Surrogate-model predictions:

ML-r2SCAN gives monoclinic Ba₆RhPd (C2/m, No. 12) an elastic constant C66 of 7.2 GPa.
ML-r2SCAN gives tetragonal La₂MgPd₄Al₃ (P4̄m2, No. 115) an elastic constant C66 of 5.3 GPa.
ML-r2SCAN gives Y6Rh5In (Immm) an elastic constant C66 of 34.0 GPa.
ML-r²SCAN+rVV10 predicts that tetragonal UTi₇Cu₁₆Hg₈Te₃₂ (I4̄2m, No. 121) has an elastic constant C66 of 22.2 GPa.
ML-r2SCAN predicts that monoclinic CoGe₂F₆ (C2/c, No. 15) has an elastic constant C66 of 10.6 GPa.
ML-r2SCAN predicts that Nb6Pd5Au (Immm) has an elastic constant C66 of 95.5 GPa.
ML-r²SCAN+U gives orthorhombic NdLuTi₂O₇ (Ima2, No. 46) an elastic constant C66 of 94.9 GPa.
ML-r2SCAN gives orthorhombic Ba₃In₄Ag₈PdAu₄ (Immm, No. 71) an elastic constant C66 of 21.4 GPa.
ML-r2SCAN predicts that PtMnFe (Imma) has an elastic constant C66 of 91.1 GPa.
ML-r2SCAN predicts that monoclinic CaCrO₂ (C2/m, No. 12) has an elastic constant C66 of 69.5 GPa.
ML-r2SCAN gives orthorhombic Ga₃Y₄ (Fmm2, No. 42) an elastic constant C66 of 46.5 GPa.
ML-r2SCAN predicts that tetragonal MgIr₄ZnIn₂ (P4/mmm, No. 123) has an elastic constant C66 of 74.4 GPa.